Neural-network predictions for materials that may not exist (not calculations):

Ga4PtIrY2 (Amm2)
functional: ML-r2SCAN
interband ε2 (0.5 eV): 44.1

SmCuAl (P-62m)
functional: ML-r2SCAN
interband ε2 (5 eV): 7.52

GaAs/GaP on GaAs(001)
functional: ML-HSE06 + SOC
predicted second layer's gap: 1.56 eV

Mo8V7NbS32 (P-6m2)
functional: ML-r2SCAN
Curie Weiss temperature: 65 K

Ga5AgS8 (P-42m), evaluated at temperature T = 300 K
functional: ML-r2SCAN+rVV10
tunnelling percent of conductivity: 3.5

In6PtSn (P4/mmm)
functional: ML-r2SCAN
states at Fermi level with spin-orbit coupling: 0.410 per eV per atom

WSe2(0001) [P6_3/mmc] with a ZnSiO3(100) [C2/c] overlayer
functional: ML-r2SCAN+rVV10
shortest distance across: 2.61 Å

Sn2ScNaCl8 (P2/m)
functional: ML-r2SCAN+rVV10
cohesive energy: 3.65 eV/atom

Bi2OS2 (100) (P4/nmm), from the bulk band edges
functional: ML-r2SCAN+rVV10
electron affinity: 4.07 eV

Mg9As4S15 (R3m)
functional: ML-r2SCAN+rVV10
universal anisotropy index: 0.53

Ba3CaCr2O9 (P63/mmc)
functional: ML-r2SCAN+U
minimum lattice thermal conductivity: 1.05 W/(m K)

Y8GeBi3S4 (P-3m1)
functional: ML-r2SCAN+rVV10
highest plasma frequency: 3.53 eV

RhLi3H6 (012) (Pnma), from the bulk band edges
functional: ML-r2SCAN
electron affinity: 2.66 eV

Y4TaCo5 (P4/mmm)
functional: ML-r2SCAN
lowest plasma frequency: 1.58 eV

PtSi2O5 (Pnma)
functional: ML-HSE06
volume: 15.1 Å³/atom

Ga2BaGeTe5 (I-4)
functional: ML-r2SCAN+rVV10 and r2SCAN
hole Frohlich coupling: 1.13

Li2YFe4Si5W3 (P-1)
functional: ML-r2SCAN
interband ε2 (5 eV): 9.9

Ni6Te4Pt13Rh (R-3m)
functional: ML-r2SCAN+rVV10
highest plasma frequency: 3.98 eV

TlPt8Y3 (R3m)
functional: ML-r2SCAN
volume: 18.5 Å³/atom

Ba6TlI5 (C2/m)
functional: ML-r2SCAN+rVV10
resistivity times mean free path: 40.3 ×10⁻¹⁶ Ω m²

MnTa2 (I4/mmm)
functional: ML-r2SCAN
reflectance (650 nm): 57.7 %

ZnAg2GeTe4 (Pc)
functional: ML-r2SCAN
widest phonon gap: 22 cm-1

Li2SrO4 (I4_1/a)
functional: ML-r2SCAN
electron density of states mass: 4.1 m_e

sodium hexafluoroindate (Cmm2)
functional: ML-r2SCAN shifted to the HSE06 gap
Abbe number: 84